Estimates from a network trained on simulations for real and hypothetical materials:

Ti5RuBr3(10-10) (P63/mcm); ML-RPBE; CO adsorption energy using the revised PBE functional of Hammer, Hansen and Nørskov -1.21 eV
HfFe4B4 (R-3m), (01-12) surface; ML-RPBE; N adsorption energy (RPBE) -1.10 eV